Estimated by a model fitted to DFT

I4/mmm Ca$_{2}$ZnN$_{2}$(001) with a Fm$\bar{3}$m GeTe(110) overlayer by surrogate r2SCAN+rVV10 → work of separation 0.6 J/m²
F$\bar{4}$3m NbRuSb(110) with a P$\bar{6}$m2 WC(10$\bar{1}$0) overlayer by surrogate r2SCAN+rVV10 (remark: this method failed a lab check: work of separation) → work of separation 3.9 J/m²